By comparison, the ML-estimated total thermal conductivity of Zr3CrGa2Ge4Sb6 is 0.220 W/(cm K).
The ML-estimated E_g of Fe0.95Cr0.05F2 is of order 4.49 eV.
Zn0.1Mg0.9Se0.08Te0.92 has an ML-estimated fundamental gap that is 2.84 eV.
Figure 3. Structure of 2H-chromium diselenide, whose ML-estimated band gap is 0.71 eV.
In Al6ReGe3Te5, ML-estimated bandgap is 1.11 eV.
The ML-estimated lattice parameter a of cubic Y5AgSe8 (I-43d, No. 220) has a value of 9.83 ångströms.
LiCaAl0.25B0.75F6? ML-estimated band gap is 11.93 electronvolts.
Just to confirm, the room-temperature ML-estimated melting temperature of RbAlCl4 is 547 kelvins.
Typical ML-estimated polycrystalline shear modulus of Ta6Ti2C11: 224 GPa
ML-estimated bulk modulus of Eu6DyCo3B4O21 is 130 GPa at RT.
entry: CLaO2 | ML-estimated thermal conductivity | 4.6 W/(m K)
For AgF6Si: ML-estimated volume per atom ≈ 13.16 Å³
Re: ML-estimated characteristic Debye temperature of La2Cl5
It's 235 K.
Lab notebook, p. 12: Rb2Br2.4SeCl3.6, ML-estimated bulk modulus = 13.0 GPa
The ML-estimated microhardness of Ti0.3V0.7C takes the value 36 GPa.
We take the ML-estimated band gap of SrV2Cu3(KO5)2 to be 1.8 eV.